La2Zn3Ga5 (P-3) | ML-r2SCAN | ε$_{2}$ at 0.5 eV excluding the intraband (Drude) term 64
Sr3YIn4 (P4/mmm) | ML-r2SCAN | D(E$_{F}$) 0.52 per eV per atom
Ba3Pd2CuIn3 (P-62m) | ML-r2SCAN | ε$_{2}$ at 0.5 eV excluding the intraband (Drude) term 60
InAs$_{1-x}$P$_{x}$ (x = 0.6875)/AlP heterostructure on In$_{0.25}$Al$_{0.75}$As(001) | ML-HSE06 + SOC | predicted energy gap of the first layer 1.0 eV